According to ML-r2SCAN+rVV10, a Ru(11-20) contact to α-In2Se3 monolayer (tetrahedral In down) has a Wad (unrelaxed) of 4.91 J m⁻².